Rough figures, taken from calculations and perturbed at random

We ran approximate HSE06 on the Ca_Hf-Lu_Hf associate in baddeleyite-type hafnia (remark: the host may rearrange around Ca_Hf–Lu_Hf(+2); the host may rearrange around Ca_Hf–Lu_Hf(+1)) and found that its transition level above valence band (+2/+1) is -0.17 eV.